Estimates only: a machine-learned model predicted what each named method would give, and no value below is a calculation or measurement. Some random noise has been added.

Within the ML-DFT-r2SCAN approximation, the segregation energy per dopant atom for Se on a host lattice site placed at the Hf2Ga-on-SiGe (001) interface (remark: an idealized interface) takes the value -2.9 eV.
Q: What is the ML-DFT-HSE06 overall cluster binding energy (all species neutral, positive when more stable than the fully separated parts) for a vacancy whose nearest neighbours include three N and one Mg in germanium (Ge)? A: 6.0 eV.
For a complex of an Al vacancy defect and a Pt-on-Al substitution in corundum (Al2O3), the binding energy E_b (neutral pair from neutral constituents, > 0 is attractive) at the ML-DFT-HSE06 level of theory is 2.4 eV.
Here the interfacial work of separation for Pt (001)/zircon-type ZrSiO4 (100) with Cl at an areal density of 1.9 nm^-2 between film and substrate (remark: this method failed a lab check: a work of adhesion's change between two substrates) is given by ML-r2SCAN+rVV10 as 0.3 J/m².
The ML-DFT-r2SCAN functional places the interface segregation energy for the F_i defect at the boundary between SiGe (110) and a film of Al (remark: an idealized interface) at -1.8 eV.
The entry for bismuth on the phosphorus site neighboring hydrogen on the phosphorus site in 3C-gallium(III) phosphide records the ML-DFT-HSE06 binding energy E_b (neutral defects, positive means attraction) as 0.7 eV.
